## MoSiP2O (space group No. 156), temperature: 300
ML-r2SCAN+rVV10 results
r2SCAN-BTE orientationally averaged lattice thermal conductivity at room temperature in the isotopically pure limit: 58 W m-1 K-1

## film of Rh(111) on LaOBr(001) (matlockite type)
ML-r2SCAN+rVV10 results
remark: this method failed a lab check
interface separation energy: 0.60 J/m2

## Sr2Al2Se5 (space group No. 15), Al–Sr exchange defect, charge: 0
ML-DFT (r2SCAN) results
defect formation energy E_form of a closely spaced antisite pair: 2.65 eV

## CuNbS3 (space group Pnma), Eu on Cu's site, in the growth that favours it most
ML-r2SCAN with HSE06 band edges results
remark: further charges may be stable
formation energy with the Fermi level at midgap: 1.50 eV